Zn5In5V2 (No. 12) by ML-r2SCAN => −ε1/ε2 at 633 nm 0.1
Y2IrPd (No. 225) by ML-r2SCAN => stiffness matrix element C44 42 GPa
Y2Co2Al (No. 15) by ML-r2SCAN => imaginary dielectric function ε2 (interband only) at 0.5 eV 62
AlIn6GaO12 (No. 148) by ML-r2SCAN => non-SOC r2SCAN band gap 2.2 eV